Surrogate-model predictions

With estimated DFT-HSE06, we obtain for Na replacing In adjacent to Ga replacing In in bixbyite In₂O₃ a binding energy Eb (isolated defects minus complex) for Fermi energy at the conduction band edge of 0.11 eV.
With ML-predicted DFT-HSE06, we obtain for Ta replacing Hf adjacent to As replacing O in HfZrO₄ (Pc) (modeled as an ordered alloy) a binding energy Eb (isolated defects minus complex) for As_O (q = -1) + Ta_Hf (q = +1) ⇌ (As_O-Ta_Hf) (q = 0) of 0.71 eV.
With ML-DFT-HSE06, we obtain for B on Si's site next to F on Si's site in 4H-SiC (P63mc) a binding energy Eb (isolated defects minus complex) for B_Si (q = -1) + F_Si (q = +1) ⇌ (B_Si-F_Si) (q = 0) of 0.97 eV.
With estimated DFT-HSE06, we obtain for an interstitial K atom adjacent to Ti replacing Hf in monoclinic HfO₂ (P2₁/c) a binding energy Eb (isolated defects minus complex) for Fermi level at the host's own trapped hole's level of 0.36 eV.
With ML-estimated DFT-HSE06, we obtain for a native O interstitial adjacent to Sn replacing Al in sapphire (Al₂O₃) (remark: shallow levels aren't counted) a transition level ε(+/2+) measured from the VBM of 0.89 eV.
Calculations on Na on Zr's site next to W on Zr's site in monoclinic ZrO2 (P21/c) with ML-estimated DFT-HSE06 yield a binding energy Eb (isolated defects minus complex) for Na_Zr (q = -3) + W_Zr (q = 0) ⇌ (Na_Zr-W_Zr) (q = -3) of 0.17 eV.
With ML-predicted DFT-r2SCAN, we obtain for O hopping between interstitial positions in wurtzite GaN (q = +2) a migration barrier of 1.91 eV.
Calculations on Y replacing Si adjacent to B replacing Si in alpha-quartz SiO₂ (P3₂21) with estimated DFT-HSE06 (remark: shallow levels aren't counted) yield a transition level ε(-/0) measured from the VBM of 2.24 eV.
Calculations on Pd on Si's site next to a vacancy of Si in diamond cubic Si (Fd-3m) with ML-predicted DFT-HSE06 yield a binding energy Eb (isolated defects minus complex) for Fermi energy at the conduction band edge of 2.95 eV.
With ML-predicted DFT-HSE06, we obtain for a vacancy of Ga next to a vacancy of Ga in β-Ga2O3 (C2/m) (remark: shallow levels aren't counted) a transition level ε(3-/2-) measured from the VBM of 2.48 eV.